Machine-learning estimates, not calculations

Nb5N6(10-10) on ZrMo2(100)
functional: ML-estimated r²SCAN+rVV10
work of separation per unit area: 4.66 J/m²

LaRhO3(100) on ZnSe(110)
functional: ML-estimated r²SCAN+rVV10
work of separation per unit area: 1.45 J/m²

Y(0001) on HfGeO4(001) (scheelite structure)
functional: ML-estimated r²SCAN+rVV10
remark: this method failed a lab check: a work of adhesion's change between two substrates
interface separation energy: 3.65 J/m²

Im-3m Fe(110) on I4122 CdAs2(100)
functional: ML-estimated r²SCAN+rVV10
remark: this method failed a lab check: work of separation
work of separation per unit area: 2.08 J/m²